Learned estimates of DFT results for known or invented materials.

ML-r²SCAN run on monoclinic Ca3GeW2O7 (C2/m) (remark: without LO-TO splitting) finished: maximum zone-center phonon frequency (no LO-TO splitting) = 724 cm⁻¹